Neural-network predictions for materials that may not exist.

[ML-r²SCAN shifted to the HSE06 gap + spin-orbit coupling] rhombohedral RbBS2 (R-3c): 589 nm refractive index = 2.0
[ML-r²SCAN shifted to the HSE06 gap] ScIrS3 (R-3): 589 nm refractive index = 3.8
[ML-r²SCAN+rVV10 shifted to the HSE06 gap] monoclinic ZnAl2SnO6 (C2/m): 589 nm refractive index = 1.8
[ML-r²SCAN shifted to the HSE06 gap] Rb2LiY3S2O4 (Pnnm): 589 nm refractive index = 2.0